# Predictions of a model fitted to DFT (not simulated directly)

Formula	Symmetry	Case	Method	Remark	Transition level above valence band (0/-1) [eV]
BaCd2As2	P-3m1	Sn on As's site	ML-r²SCAN+rVV10 with HSE06 band edges	further charges may be stable	0.29
Te2As2S	P-1	interstitial S	ML-DFT-HSE06	further charges may be stable	0.93
CaTiTeO6	P312, No. 149	Al_Ti	ML-DD-RSH-CAM	further charges may be stable	2.27
Ag2InTlS4	I-4, No. 82	V_Ag	ML-DFT-HSE06	further charges may be stable	0.05
AgCu3O2	R-3m, No. 166	N_O	ML-DFT-HSE06	further charges may be stable	0.66
ZnAl10O16	R3m	Mg on Al's site	ML-r²SCAN with HSE06 band edges	further charges may be stable	1.38
Si3N4	P31c, No. 159	Al_Si	ML-r²SCAN with HSE06 band edges	further charges may be stable	1.00
Ca2BiO2(AsO4)	Cmc21, No. 36	C_O	ML-DD-RSH-CAM	further charges may be stable	3.64
HfS2	R-3m, No. 166	Ga_Hf	ML-DFT-HSE06	further charges may be stable	0.26
ZnS	P3m1, No. 156	N_S	ML-r²SCAN with HSE06 band edges	further charges may be stable	0.41
CaMg(CO3)2	R-3, No. 148	Li_Mg	ML-r²SCAN with HSE06 band edges	further charges may be stable	1.81
zinc-blende MgTe	-	Sb_Te	ML-DFT-HSE06	further charges may be stable	1.24
CuAlGeS4	I-4, No. 82	As_S	ML-DFT-HSE06	further charges may be stable	1.55
GeSb2Te4	R3m, No. 160	Ge_Sb	ML-DD-RSH-CAM	further charges may be stable	0.00
Ba2GeTe2Se2	P21/m	B on Ge's site	ML-DFT-HSE06	further charges may be stable	0.29
GeIrSe	P21, No. 4	F_Se	ML-DFT-HSE06	further charges may be stable	0.69
ZrSiO4	P2/c, No. 13	Si_Zr	ML-r²SCAN with HSE06 band edges	further charges may be stable	4.74
LiAlSi2S6	C2/c	Li vacancy	ML-r²SCAN with HSE06 band edges	further charges may be stable	0.70
BaSc2Si3O10	P-1, No. 2	N_O	ML-DFT-HSE06	further charges may be stable	2.54
NaCrVSe4	Pm, No. 6	v_V	ML-r²SCAN+rVV10 with HSE06 band edges	further charges may be stable	0.38
Ca4TiN4	P-1, No. 2	Li_Ca	ML-r²SCAN with HSE06 band edges	further charges may be stable	0.47
MgSiSb2	I-42d	Sb on Mg's site	ML-r²SCAN with HSE06 band edges	further charges may be stable	1.06
Y4Sn2Sb2Te3Se8	Fd-3m, No. 227	N_Se	ML-DFT-HSE06	further charges may be stable	0.00
Cs2Al(H2P2O7)2·2H2O	P-1, No. 2	O_i	ML-r²SCAN with HSE06 band edges	further charges may be stable	2.79